Surrogate-model predictions

estimated r2SCAN+rVV10 run on cubic tantalum nitride (100) on fcc thorium(111) finished: interface separation energy = 2.48 J/m2
estimated r2SCAN+rVV10 run on hexagonal vanadium phosphide (10-10) on tetragonal InGaSb2(001) [zincblende (100)] (remark: this method failed a lab check: work of separation) finished: interface separation energy = 1.14 J/m2
estimated r2SCAN+rVV10 run on Li(110) on N-ended TaN(11−21) (ε-TaN structure) (remark: this method has passed no lab check, and failed one on pairs that react) finished: work of interfacial separation per unit area = 2.55 J/m2
estimated r2SCAN+rVV10 run on fluorite thorium dioxide (110) on perovskite calcium stannate (100) finished: interface separation energy = 1.47 J/m2
estimated r2SCAN+rVV10 run on cubic LaZn(110) on trigonal beryllium fluoride (10-11) (remark: this method failed a lab check: work of separation) finished: interface separation energy = 1.01 J/m2
estimated r2SCAN+rVV10 run on R-3m RbDyO2(10-14) on P21/m ZrS3(001) finished: interface separation energy = 0.46 J/m2
estimated r2SCAN+rVV10 run on tetragonal cadmium tin phosphide (100) on cubic calcium sulfide (100) finished: interface separation energy = 0.38 J/m2
estimated r2SCAN+rVV10 run on rhombohedral KErTe2(10-14) on cubic rubidium calcium fluoride (110) finished: interface separation energy = 0.7 J/m2
estimated r2SCAN+rVV10 run on molybdenum(110)–diamond-type carbon(001) interface (remark: this method failed its lab check) finished: work of interfacial separation per unit area = 4.22 J/m2
estimated r2SCAN+rVV10 run on I4/mmm TiH2(112) on P63/mmc Ti3SiC2(10-12) finished: interface separation energy = 3.23 J/m2
estimated r2SCAN+rVV10 run on Pm-3m ZrRu(100) on P42/mnm MgF2(100) (remark: this method failed a lab check: work of separation) finished: interface separation energy = 1.01 J/m2
estimated r2SCAN+rVV10 run on cubic PdCu3(100) on orthorhombic hafnium monosilicide (110) finished: interface separation energy = 3.36 J/m2
estimated r2SCAN+rVV10 run on R-3m NaN3(11-20) on Pnma SrZnO2(001) finished: interface separation energy = 0.96 J/m2
estimated r2SCAN+rVV10 run on monoclinic Bi2In4S9(100) on tetragonal dysprosium oxytelluride (103) finished: interface separation energy = 0.61 J/m2
estimated r2SCAN+rVV10 run on iridium(111)–niobium carbide (001) interface (remark: this method has passed no lab check, and failed one on pairs that react) finished: work of interfacial separation per unit area = 3.48 J/m2
estimated r2SCAN+rVV10 run on orthorhombic palladium monogermanide (101) on tetragonal molybdenum dioxide (001) finished: interface separation energy = 1.42 J/m2